Estimates, from a fitted model

# ML-estimated highest zone-center phonon frequency [wavenumbers]; ML-estimated formation enthalpy [eV/atom]
LiVGeO5 [C2/c] 992 -2.3
Co3GeTe2 306 -0.17
PrOF 439 -4.2
Yb<sub>2</sub>RuCoO<sub>6</sub> 636 -2.4
Al<sub>0.5</sub>In<sub>0.5</sub>As 358 -0.44
Sc<sub>2</sub>O<sub>0.9</sub>Te<sub>2.1</sub> 452 -2.1
Ca0.97Eu0.03B6 [Pm-3m] 1317 -0.45
AlLa<sub>2</sub>N<sub>5</sub>Nd<sub>2</sub> 680 -1.6
Sr<sub>2</sub>Mg<sub>0.98</sub>Cd<sub>0.02</sub>TeO<sub>6</sub> 792 -2.6
Ba<sub>3</sub>Al<sub>2</sub>Ga<sub>2</sub> 274 -0.39
Ca<sub>11</sub>C<sub>2</sub>Pd<sub>10</sub> 431 -0.57
SrO<sub>0.92</sub>N<sub>0.08</sub> 340 -2.8
Lu<sub>2</sub>O<sub>2.82</sub>Se<sub>0.18</sub> 627 -3.8
Dy<sub>6</sub>NiAs<sub>2</sub> 189 -0.9
RbInSn<sub>2</sub>O<sub>6</sub> 757 -2.0
PrAl3Nd4O12 746 -3.7
Ho<sub>4</sub>Zr(SeO)<sub>4</sub> 546 -3.0
K(CrSe)<sub>2</sub> [No. 139] 274 -0.80
S<sub>0.99</sub>Se<sub>0.01</sub> 491 -0.02
Na<sub>3</sub>FeB<sub>2</sub>O<sub>6</sub> 1259 -2.3
La<sub>0.05</sub>Ce<sub>0.95</sub>C<sub>2</sub> 1572 -0.27
KRbPdN<sub>2</sub> 977 -0.23
SbBr<sub>5</sub> 270 -0.47
Rb1.222Ga4.987Al0.2S7.591 453 -1.1